Surrogate-model predictions

ML-r²SCAN+rVV10 gives I-4 Ni3P(110) on Pnnm RuAs2(101) (remark: this method failed a lab check: work of separation) an interface separation energy of 2.34 J/m2.